Estimates from a network trained on simulations for possibly hypothetical materials (not first-principles results).

Task: estimate the ML-r²SCAN result for thallium in tungsten at 700 K.
Answer: intergranular segregation free energy -1.9 eV